Estimates, from a fitted model

Columns: ML-estimated formation enthalpy [eV/atom]; ML-estimated Debye temperature θ_D [K]
C5S2: 0.32, 260
In8EuFe4 (space group I4/mmm): -0.15, 250
BiS0.3Se0.7I: -0.37, 130
Li2MoS4: -0.93, 240
Na2CaO2: -2.23, 550
Si2Sn: 0.04, 390
RbInBr4: -1.40, 120
SeN: 0.61, 170
H2CrO4: -1.32, 300
CrSiTe: -0.21, 290
YBrO: -3.31, 260
EuO2: -2.91, 390
Ni11P8: -0.51, 430
Sc0.86Ga0.14N: -1.88, 760
Ag8SiSe6: -0.23, 150
CsO3: -0.68, 150
EuI3: -1.50, 120
Ni3CCl9: -0.86, 210
Cu2Re3Te8 (space group C2/c): -0.12, 170
PtAs2O7: -1.11, 390
Ce2Ga5: -0.63, 280
InGa2: -0.02, 180
CoBa2O3 (space group Pmmn): -2.38, 290
SrRh2S4: -1.01, 310
BaGdCd2P3: -0.93, 260
Y2HfGe: -0.66, 270
PtGe4: -0.22, 300
PrAgS2: -1.55, 250
F12In2Sr3 (space group P4/mbm): -3.54, 330
FeI: -0.27, 150
Li2Se6: -0.49, 200
Y4Ti3O12: -3.69, 580